Estimated by a model fitted to DFT

ML-estimated r2SCAN+rVV10 run on P42/nmc HgI2(001) on I-42m Cu2CdSnTe4(001) finished: work of separation = 0.3 J/m²
ML-estimated r2SCAN+rVV10 run on orthorhombic Zr2Se(100)/monoclinic Cu2SiS3(010) interface (remark: this method failed a lab check: work of separation) finished: work of separation = 1.7 J/m²